Surrogate-model predictions

Q: What does ML-HSE06 give for Mg at a site normally held by B immediately neighbouring Cl occupying one N site in bulk hexagonal BN (remark: shallow levels aren't counted)?
A: The ε(+1/0) referenced to the valence band edge is 4.73 eV.

Task: estimate the surrogate HSE06 result for a Be interstitial next to a Li_i interstitial in C-type Y2O3 (remark: shallow levels aren't counted).
Answer: (0/-1) level measured from the valence band maximum 5.47 eV